compound; symmetry; theory; predicted VBM–CBM gap [eV]
Mn4VS5; I4/m; ML-r²SCAN+rVV10; 1.36